These calculated values have been blurred a little, so none is exact

{"compound": "corundum (Al2O3)", "system": "complex of an O vacancy and a C atom occupying an Al lattice site", "method": "approximate HSE06", "remark": "C_Al–v_O(-1) can rearrange into a lower defect; C_Al–v_O can rearrange into a lower defect", "(1+/1-) transition level above the valence band [eV]": 4.94}
{"compound": "baddeleyite-type HfO2", "system": "complex of a N atom occupying an O lattice site and a La atom occupying a Hf lattice site", "method": "approximate HSE06", "remark": "La_Hf–N_O(0) has rearranged away from the named sites; the host may rearrange around La_Hf–N_O(0)", "(0/2-) transition level above the valence band [eV]": 2.77}
{"compound": "monoclinic O2Zr", "space_group": "P2_1/c, monoclinic", "system": "complex of H in an interstitial position and a Ta atom occupying a Zr lattice site", "method": "approximate HSE06", "(2+/0) transition level above the valence band [eV]": 4.12}
{"compound": "2H-Se2W", "system": "complex of a W vacancy and a Mo atom occupying a W lattice site", "method": "approximate HSE06", "(2-/3-) triple acceptor level above the valence band [eV]": 1.01}
{"compound": "wurtzite AlN", "space_group": "P6_3mc, hexagonal", "system": "complex of a Sc atom occupying an Al lattice site and a C atom occupying a N lattice site", "method": "approximate HSE06", "(0/1-) acceptor level above the valence band [eV]": 2.07}
{"compound": "wurtzite GaN", "system": "complex of a Mn atom occupying a Ga lattice site and a F atom occupying a N lattice site", "method": "approximate HSE06", "(2+/1+) double donor level above the valence band [eV]": 1.12}
{"compound": "HfO4Zr", "space_group": "Pc, monoclinic", "system": "complex of a N atom occupying an O lattice site and a F atom occupying an O lattice site, ordered alloy structure", "method": "approximate HSE06", "(1-/2-) double acceptor level above the valence band [eV]": 5.58}
{"compound": "C-type O3Sc2", "system": "complex of H in an interstitial position and a F atom occupying an O lattice site", "method": "approximate HSE06", "(1-/2-) double acceptor level above the valence band [eV]": 5.91}
{"compound": "2H-MoS2", "space_group": "P6_3/mmc, hexagonal", "system": "complex of an O atom occupying a S lattice site and a C atom occupying a S lattice site", "method": "approximate HSE06", "remark": "C_S–O_S(-1) has its parts in two layers; at or just beyond a band edge in HSE06", "(1-/2-) double acceptor level above the valence band [eV]": 1.67}